Estimated by a model fitted to DFT

crystal	method	remark	result
Pm-3m YAg(100) on Fd-3m YNi2(111)	ML-estimated r2SCAN+rVV10	-	work of separation per unit area 2.88 J/m^2
SrMg2As2(0001) [P-3m1]/Sb2Te3(0001) [R-3m] junction	ML-estimated r2SCAN+rVV10	-	work of separation per unit area 0.53 J/m^2
Li(110) [Im-3m]/TiGa3(112) [I4/mmm] junction	ML-estimated r2SCAN+rVV10	-	work of separation per unit area 1.74 J/m^2
WN(0001) [P-6m2]/TiSb2(112) [I4/mcm] junction	ML-estimated r2SCAN+rVV10	-	work of separation per unit area 3.87 J/m^2
Fm-3m Cu(111) on Pm-3m PrCd(100)	ML-estimated r2SCAN+rVV10	-	work of separation per unit area 2.5 J/m^2
MgB9N(0001) [R-3m]/La4Ti3O12(0001) [R-3] junction	ML-estimated r2SCAN+rVV10	-	work of separation per unit area 1.2 J/m^2
Fd-3m LaRh2(110) on I41/amd YSi2(001)	ML-estimated r2SCAN+rVV10	-	work of separation per unit area 3.78 J/m^2
CuGaS2(101) [I-42d]/AlInP2(100) [P-4m2] [zincblende (110)] junction	ML-estimated r2SCAN+rVV10	-	work of separation per unit area 1.18 J/m^2
Hf3Te2(001) [I4/mmm]/Cu2ZnSiS4(010) [Pmn21] junction	ML-estimated r2SCAN+rVV10	this method failed a lab check: work of separation	work of separation per unit area 0.34 J/m^2
Rh(111) [Fm-3m]/PbTe(110) [Fm-3m] junction	ML-estimated r2SCAN+rVV10	this method failed a lab check: work of separation	work of separation per unit area 1.69 J/m^2
Ta5Si3(110) [I4/mcm]/Au(110) [Fm-3m] junction	ML-estimated r2SCAN+rVV10	-	work of separation per unit area 3.88 J/m^2
Pd7Se2(001) [P21/c]/TlCl(100) [Pm-3m] junction	ML-estimated r2SCAN+rVV10	this method failed a lab check: work of separation	work of separation per unit area 0.84 J/m^2
V(110) [Im-3m]/K2Se3(010) [Cmc21] junction	ML-estimated r2SCAN+rVV10	this method failed a lab check: work of separation	work of separation per unit area 3.16 J/m^2
R32 Ni3S2(10-11) on Pm-3m TiIr3(111)	ML-estimated r2SCAN+rVV10	-	work of separation per unit area 2.75 J/m^2
NbN(10-11) [P-6m2]/BaAg5(0001) [P6/mmm] junction	ML-estimated r2SCAN+rVV10	-	work of separation per unit area 2.33 J/m^2
La(001) on MoC(10−10) (tungsten carbide structure)	ML-estimated r2SCAN+rVV10	this method has passed no lab check, and failed one on pairs that react	interface separation energy 3.63 J/m^2
Fm-3m Al(100) on Cmcm KCuO2(010)	ML-estimated r2SCAN+rVV10	this method failed a lab check: work of separation	work of separation per unit area 0.27 J/m^2
Pnma PtSi(101) on F-43m GaAs(110)	ML-estimated r2SCAN+rVV10	this method failed a lab check: work of separation	work of separation per unit area 1.41 J/m^2
P63/mmc Sr(10-11) on Fm-3m Rh(111)	ML-estimated r2SCAN+rVV10	-	work of separation per unit area 2.7 J/m^2
CdSe(100) [F-43m]/BaHCl(001) [P4/nmm] junction	ML-estimated r2SCAN+rVV10	-	work of separation per unit area 0.55 J/m^2
P6222 NbGe2(0001) on Pm-3m ScPd3(111)	ML-estimated r2SCAN+rVV10	-	work of separation per unit area 3.42 J/m^2
Gd2Ti2O7(110) [Fd-3m]/Cs2PtCl6(110) [Fm-3m] junction	ML-estimated r2SCAN+rVV10	-	work of separation per unit area 0.54 J/m^2
Fd-3m LiZn(110) on Fm-3m TbAs(100)	ML-estimated r2SCAN+rVV10	-	work of separation per unit area 1.44 J/m^2
TiTe2(0001) [P-3m1]/Sb2Te2Se(0001) [R-3m] junction	ML-estimated r2SCAN+rVV10	this method failed a lab check: work of separation	work of separation per unit area 0.25 J/m^2
ZrAl3(001) [I4/mmm]/MgPd(111) [Pm-3m] junction	ML-estimated r2SCAN+rVV10	-	work of separation per unit area 3.25 J/m^2
P-6m2 NbN(10-12) on I4mm Pb2ZrTiO6(110) [perovskite (100)]	ML-estimated r2SCAN+rVV10	this method failed a lab check: work of separation	work of separation per unit area 3.25 J/m^2
Fd-3m ZrW2(110) on R-3m RbSmSe2(10-14)	ML-estimated r2SCAN+rVV10	this method failed a lab check: work of separation	work of separation per unit area 1.77 J/m^2
AuBr(001) [P42/ncm]/CoCr2O4(100) [Fd-3m] junction	ML-estimated r2SCAN+rVV10	-	work of separation per unit area 0.36 J/m^2
Cmcm Nb2B3(010) on Fm-3m LaTe(100)	ML-estimated r2SCAN+rVV10	-	work of separation per unit area 2.07 J/m^2
Sr(001) bonded to TaSi2(10−11) (C40 structure)	ML-estimated r2SCAN+rVV10	this method has passed no lab check, and failed one on pairs that react	interface separation energy 1.89 J/m^2
Co2Si(101) [Pnma]/LaSeF(0001) [P63/mmc] junction	ML-estimated r2SCAN+rVV10	this method failed a lab check: work of separation	work of separation per unit area 1.06 J/m^2
Au(111) bonded to LiAlO2(100) (γ-LiAlO2 structure)	ML-estimated r2SCAN+rVV10	this method failed a lab check: a work of adhesion's change between two substrates	interface separation energy 0.52 J/m^2